Estimated by a model fitted to DFT

compound, space group, system, theory, remark, result
polar orthorhombic HfO2, -, Ta in place of one Hf atom paired with W in place of one Hf atom, surrogate HSE06, -, binding energy for Ta_Hf(-2) + W_Hf(-3) → Ta_Hf–W_Hf(-5) 0.1 eV
HfZrO4, Pc, "W_Zr substitution beside a Sc_Hf substitution, an ordered alloy", ML-estimated HSE06, shallow levels aren't counted, CBM-referenced depth of ε(-1/-2) 0.65 eV
Al2O3, -, "Nb_Al-V_Al pair with charge -1, θ-phase", ML-estimated r2SCAN, -, migration barrier 2.82 eV
β-Ga2O3, -, Cd on Ga's site next to P on O's site, estimated HSE06, -, defect-pair binding energy for Cd_Ga(-1) + P_O(+5) → Cd_Ga–P_O(+4) 2.63 eV